Q: What does ML-r²SCAN+rVV10 give for non-crystalline Al24.3Si6Hf3.7Ti3.4O62.6 (remark: a learned potential made the glass)?
A: The density is 3.88 g/cm^3.

Task: estimate the ML-r²SCAN+rVV10 result for non-crystalline Si–La–O–N (29.2 at.% Si, 8.2 at.% La, 46.3 at.% O and 16.3 at.% N) (remark: a learned potential made the glass).
Answer: density 3.61 g/cm^3

Q: What does ML-r²SCAN+rVV10 give for non-crystalline InTeSe (atomic ratio In:Te:Se = 16:77:7) (remark: a learned potential made the glass)?
A: The density is 5.74 g/cm^3.

Q: What does ML-DFT (r2SCAN) give for a-AlMgSi (atomic ratio Al:Mg:Si = 76:16:8) (remark: a learned potential made the glass)?
A: The density is 3.15 g/cm^3.

Task: estimate the ML-r²SCAN+rVV10 result for amorphous Ba72Co28 oxide (remark: a learned potential made the glass).
Answer: density 5.52 g/cm^3

Task: estimate the ML-r²SCAN+rVV10 result for non-crystalline AsSbSeS (atomic ratio As:Sb:Se:S = 15:29:43:13) (remark: a learned potential made the glass).
Answer: density 4.80 g/cm^3

Q: What does ML-DFT (r2SCAN) give for amorphous Fe47B42Ta11 (remark: a learned potential made the glass)?
A: The density is 8.71 g/cm^3.

Q: What does ML-r²SCAN+rVV10 give for non-crystalline Al34.4Lu2.8Si2.4O60.5 (remark: a learned potential made the glass)?
A: The density is 3.65 g/cm^3.